Machine-learning estimates, not calculations

* LaPt2 (110)/CdZnTe2 (100) [zincblende (110)]: ML-r2SCAN+rVV10 (remark: this method failed a lab check: work of separation) work of separation 1.22 J/m²
* Cmcm Pd3Te2(010) on P21/c Pd7Se2(001): ML-r2SCAN+rVV10 work of separation 2.31 J/m²
* Cu (111)/Ca2AsI (10-11): ML-r2SCAN+rVV10 (remark: this method failed a lab check: work of separation) work of separation 0.82 J/m²
* BiTi8O7 (010)/hexagonal ZnS (10-10) [4H polytype]: ML-r2SCAN+rVV10 (remark: this method failed a lab check: work of separation) work of separation 0.83 J/m²
* Zr (0001) bonded to δ-MoN-type MoN (0001): ML-r2SCAN+rVV10 (remark: this method has passed no lab check, and failed one on pairs that react) work of separation 5.24 J/m²
* Cu2SnTe3 (101)/CaI2 (0001): ML-r2SCAN+rVV10 (remark: this method failed a lab check: work of separation) work of separation 0.19 J/m²
* HfB2 (11-20)/Ca (100): ML-r2SCAN+rVV10 work of separation 2.35 J/m²
* HfRu (111)/hexagonal CdSe (11-20): ML-r2SCAN+rVV10 (remark: this method failed a lab check: work of separation) work of separation 2.14 J/m²
* V3B2 (110)/HfH2 (101): ML-r2SCAN+rVV10 work of separation 3.63 J/m²
* Cmcm SrSn(111) on I4/mmm La2O2Te(102): ML-r2SCAN+rVV10 (remark: this method failed a lab check: work of separation) work of separation 0.73 J/m²
* YbIn (111)/LuMg (100): ML-r2SCAN+rVV10 work of separation 2.31 J/m²
* Ti (0001) bonded to CuAl2-type Ni2B (112): ML-r2SCAN+rVV10 (remark: this method has passed no lab check, and failed one on pairs that react) work of separation 5.24 J/m²